Estimated by a model fitted to DFT

With estimated hybrid DFT (HSE06), we obtain for a Ga substitutional on Ge adjacent to a Sn substitutional on Ge in zinc blende Si0.5Ge0.5 (F-43m) (an ordered alloy) a complex binding energy for Ga_Ge⁻ + Sn_Ge⁰ ⇌ (Ga_Ge–Sn_Ge)⁻ (> 0 is attractive) of 0 eV.
Calculations on a Lu substitutional on Hf adjacent to a Re substitutional on Hf in m-HfO2 with estimated hybrid DFT (HSE06) yield a complex binding energy for Lu_Hf⁻ + Re_Hf²⁻ ⇌ (Lu_Hf–Re_Hf)³⁻ (> 0 is attractive) of -0.42 eV.
With ML-estimated hybrid DFT (HSE06), we obtain for a Hf substitutional on Ga adjacent to a Li substitutional on Ga in GaP a complex binding energy for EF at midgap (> 0 is attractive) of 0.81 eV.
With ML-hybrid DFT (HSE06), we obtain for a K substitutional on La adjacent to an O-site vacancy in A-La2O3 a complex binding energy for K_La²⁻ + V_O²⁻ ⇌ (K_La–V_O)⁴⁻ (> 0 is attractive) of -0.29 eV.
With ML-hybrid DFT (HSE06), we obtain for a Sn substitutional on Zr adjacent to a W substitutional on Zr in monoclinic ZrO2 (remark: shallow levels aren't counted) an ε(2+/+) − Ev of 3.03 eV.
Calculations on a Na substitutional on Ga adjacent to a Te substitutional on O in beta-Ga2O3 (C2/m) with surrogate hybrid DFT (HSE06) (remark: shallow levels aren't counted) yield an Ec − ε(0/2-) of 1.6 eV.
With ML-predicted hybrid DFT (HSE06), we obtain for Bi on C's site next to Cl on C's site in 4H-SiC (P63mc) (remark: shallow levels aren't counted) an ε(+/0) − Ev of 2.43 eV.
Calculations on a Lu substitutional on In adjacent to vanadium at an interstitial site in InP with ML-hybrid DFT (HSE06) yield a complex binding energy for neutral defects (> 0 is attractive) of 0.21 eV.
With surrogate hybrid DFT (HSE06), we obtain for a Fe substitutional on Al adjacent to vanadium at an interstitial site in AlN (remark: shallow levels aren't counted) an ε(+/0) − Ev of 3.17 eV.
Calculations on Sn migration by the interstitial mechanism in CaF2 (Fm-3m) (fluorite-type, charge +4) with estimated DFT (r2SCAN) yield a migration barrier of 2.61 eV.
With estimated hybrid DFT (HSE06), we obtain for a Ga substitutional on Si adjacent to a S substitutional on N in beta-Si3N4 (P63/m) (remark: shallow levels aren't counted) an ε(+/0) − Ev of 0.12 eV.
With surrogate hybrid DFT (HSE06), we obtain for a Ba substitutional on Ge adjacent to a C substitutional on O in tetragonal GeO2 a complex binding energy for Ba_Ge⁰ + C_O⁴⁺ ⇌ (Ba_Ge–C_O)⁴⁺ (> 0 is attractive) of 5.33 eV.
With ML-predicted hybrid DFT (HSE06), we obtain for an Al substitutional on Ga adjacent to an In substitutional on Ga in GaAs a complex binding energy for Al_Ga⁰ + In_Ga⁰ ⇌ (Al_Ga–In_Ga)⁰ (> 0 is attractive) of -0.01 eV.
With surrogate hybrid DFT (HSE06), we obtain for H at an interstitial site adjacent to Mn at an interstitial site in GaN a complex binding energy for H_i⁺ + Mn_i⁰ + e⁻ ⇌ (H_i–Mn_i)⁰ (> 0 is attractive) of 1.34 eV.
Calculations on a C substitutional on Zn adjacent to a Si substitutional on Zn in ZnTe with surrogate hybrid DFT (HSE06) (remark: shallow levels aren't counted) yield an Ec − ε(0/2-) of 0.39 eV.
Calculations on Lu on Zn's site next to Si on Zn's site in wurtzite ZnO (P63mc) with ML-hybrid DFT (HSE06) yield a complex binding energy for Lu_Zn⁺ + Si_Zn²⁺ ⇌ (Lu_Zn–Si_Zn)³⁺ (> 0 is attractive) of -0.89 eV.
Calculations on a Ni substitutional on Al adjacent to Be at an interstitial site in θ-Al2O3 (C2/m) with surrogate hybrid DFT (HSE06) (remark: shallow levels aren't counted) yield an ε(+/0) − Ev of 4.69 eV.
With ML-estimated hybrid DFT (HSE06), we obtain for an As substitutional on Ti adjacent to a Si substitutional on O in antiferrodistortive TiSrO3 a complex binding energy for As_Ti⁺ + Si_O²⁺ ⇌ (As_Ti–Si_O)³⁺ (> 0 is attractive) of 1.02 eV.
Calculations on Mn migration by the interstitial mechanism in LaAlO3 (R-3c) (rhombohedral, charge +3) with surrogate hybrid DFT (HSE06) yield a migration barrier of 1.49 eV.
Calculations on a Ge substitutional on Si adjacent to H at an interstitial site in sinoite (Si2N2O) with ML-predicted hybrid DFT (HSE06) yield a complex binding energy for EF at the CBM (> 0 is attractive) of -0.96 eV.
Calculations on Se on O's site next to a vacancy of Zr in HfZrO4 (Pc) (an ordered alloy) with estimated hybrid DFT (HSE06) yield a complex binding energy for EF at the CBM (> 0 is attractive) of 1.35 eV.
Calculations on S at a substitutional site adjacent to Te at a substitutional site in C (Fd-3m) with estimated hybrid DFT (HSE06) yield a complex binding energy for EF at the CBM (> 0 is attractive) of 3.49 eV.
Calculations on interstitial Zr (Zr_i) diffusion in AlAs (neutral charge state) with ML-DFT (r2SCAN) yield a migration barrier of 1.87 eV.
With ML-hybrid DFT (HSE06), we obtain for a C substitutional on O adjacent to interstitial O in quartz (SiO2) (P3221) (remark: shallow levels aren't counted) an ε(0/-) − Ev of 5.16 eV.
With estimated hybrid DFT (HSE06), we obtain for a Cd substitutional on Zn adjacent to a P substitutional on O in ZnGaInO4 (P2/m) (an ordered alloy) a complex binding energy for Cd_Zn⁰ + P_O³⁺ ⇌ (Cd_Zn–P_O)³⁺ (> 0 is attractive) of 0.23 eV.
Calculations on interstitial Lu (Lu_i) diffusion in Ge (3+ charge state) with ML-predicted DFT (r2SCAN) yield a migration barrier of 1.26 eV.
With estimated DFT (r2SCAN), we obtain for diffusion of the Br_N-V_N complex in BN (P63/mmc) (hexagonal, 1+ charge state) a migration barrier of 5.76 eV.
With ML-estimated hybrid DFT (HSE06), we obtain for an As substitutional on O adjacent to H at an interstitial site in MgO (remark: shallow levels aren't counted) an ε(2+/+) − Ev of 1.57 eV.
With estimated hybrid DFT (HSE06), we obtain for a Mg substitutional on In adjacent to a Ni substitutional on In in c-In2O3 a complex binding energy for Mg_In⁻ + Ni_In⁺ ⇌ (Mg_In–Ni_In)⁰ (> 0 is attractive) of 0.65 eV.